| Formula | Theory | Remark | Formation energy E$_{f}$ [eV/atom] |
|---|---|---|---|
| glassy Si$_{0.41}$Ti$_{0.28}$Al$_{0.21}$Ta$_{0.1}$O$_{1.391}$N$_{0.37}$ | ML-DFT (r2SCAN) | a learned potential made the glass | -2.54 |
| amorphous La44Si32Y24 oxynitride with 22% N | ML-DFT (r2SCAN) | a learned potential made the glass | -3.02 |
| glassy 61.7SrO-31.9SiO$_{2}$-6.4Y$_{2}$O$_{3}$ (mol%) | ML-DFT (r2SCAN) | a learned potential made the glass | -3.24 |
| glassy AlO$_{1.245}$N$_{0.17}$ | ML-DFT (r2SCAN) | a learned potential made the glass | -2.84 |
| amorphous As49La42Ta9 oxide | ML-DFT (r2SCAN) | a learned potential made the glass | -2.79 |
| glassy Si$_{45}$Ga$_{9}$Se$_{37}$S$_{9}$ | ML-r²SCAN+D3 | a learned potential made the glass | -0.31 |
| glassy Ge$_{33}$Sb$_{15}$As$_{15}$Se$_{37}$ | ML-r²SCAN+D3 | a learned potential made the glass | -0.04 |
| glassy 83SiO$_{2}$-17SrO (mol%) | ML-DFT (r2SCAN) | a learned potential made the glass | -2.99 |
| amorphous Mg62Si38 oxynitride with 12% N | ML-DFT (r2SCAN) | a learned potential made the glass | -2.67 |
| amorphous Si60Al34Y6 oxide | ML-DFT (r2SCAN) | a learned potential made the glass | -3.02 |
| glassy As$_{42}$Ga$_{6}$S$_{52}$ | ML-r²SCAN+D3 | a learned potential made the glass | -0.12 |
| glassy Si$_{0.65}$Ta$_{0.21}$Al$_{0.14}$O$_{1.405}$N$_{0.42}$ | ML-DFT (r2SCAN) | a learned potential made the glass | -2.42 |
| amorphous As50Ti50 oxide | ML-DFT (r2SCAN) | a learned potential made the glass | -2.38 |
| glassy Si$_{0.83}$La$_{0.1}$Al$_{0.07}$O$_{1.668}$N$_{0.165}$ | ML-DFT (r2SCAN) | a learned potential made the glass | -2.81 |
| amorphous Al39La35Si26 oxide | ML-DFT (r2SCAN) | a learned potential made the glass | -3.33 |
| glassy 60.4Al$_{2}$O$_{3}$-22.6La$_{2}$O$_{3}$-11.3SiO$_{2}$-5.7Ta$_{2}$O$_{5}$ (mol%) | ML-DFT (r2SCAN) | a learned potential made the glass | -3.28 |
| glassy 66.1Al$_{2}$O$_{3}$-19.1MgO-7.8La$_{2}$O$_{3}$-7SiO$_{2}$ (mol%) | ML-DFT (r2SCAN) | a learned potential made the glass | -3.16 |
| glassy Si$_{0.66}$Sc$_{0.34}$O$_{1.264}$N$_{0.377}$ | ML-DFT (r2SCAN) | a learned potential made the glass | -2.68 |
| glassy Ge$_{16}$Te$_{67}$Se$_{17}$ | ML-r²SCAN+D3 | a learned potential made the glass | 0.04 |
| glassy As$_{34}$Te$_{66}$ | ML-r²SCAN+D3 | a learned potential made the glass | 0.12 |
| glassy 58.7La$_{2}$O$_{3}$-24.8Sc$_{2}$O$_{3}$-16.5SiO$_{2}$ (mol%) | ML-DFT (r2SCAN) | a learned potential made the glass | -3.47 |
| amorphous Ga oxynitride with 28% N | ML-DFT (r2SCAN) | a learned potential made the glass | -1.77 |
| glassy Sb$_{24}$Si$_{4}$Se$_{72}$ | ML-r²SCAN+D3 | a learned potential made the glass | -0.12 |
| glassy Ge$_{61}$S$_{39}$ | ML-r²SCAN+D3 | a learned potential made the glass | -0.08 |